compound & symmetry & system & method & remark & result \\
\hline
bismuth tungsten oxide (Bi14WO24) & P1 & migration of the O interstitial, ion charge: 1, path: the easiest & ML-HSE06 on a learned potential's paths & - & migration barrier 1.05 eV \\
K3P(0001) (P6_3/mmc)/TbVO4(100) (I4_1/amd) & - & - & ML-r2SCAN+rVV10 with HSE06 band edges & 4f levels left out & valence offset (film less substrate) 3.90 eV \\
C2 Ge5 Na1 Sr5 & Pmmn & - & ML-r2SCAN & - & predicted band gap 0.00 eV \\
CrNi3 & P63/mmc & (0001) surface & ML-r2SCAN & - & work function 4.92 eV \\